Estimates for ideal, clean interfaces

crystal, functional, remark, work of separation [J/m²]
WC(10-11) (P-6m2) on top of Ni3Sn4(100) (C2/m), surrogate r2SCAN+rVV10, -, 3.55
Zn2SnO4(010) (Imma) [spinel (110)] on top of Ag2SeO4(011) (Fddd), surrogate r2SCAN+rVV10, -, 1.25
Fm-3m Rb2O(110) on Pnma LaGaO3(001), surrogate r2SCAN+rVV10, -, 0.94
Ta2N(0001) (P-31m) on top of GaGeTe(0001) (R-3m), surrogate r2SCAN+rVV10, this method failed a lab check: work of separation, 1.39
NiSb2(101) (Pnnm) on top of Mg2Ge(110) (Fm-3m), surrogate r2SCAN+rVV10, this method failed a lab check: work of separation, 1.21
BeAl2O4(100) (Pnma) on top of BeO2H2(011) (P2_12_12_1), surrogate r2SCAN+rVV10, -, 1.49
TeO2(110) (P4_12_12) on top of PrBr3(10-10) (P6_3/m), surrogate r2SCAN+rVV10, -, 0.23
WTe2(001) (Pmn2_1) on top of MoO2(100) (P4_2/mnm), surrogate r2SCAN+rVV10, -, 0.33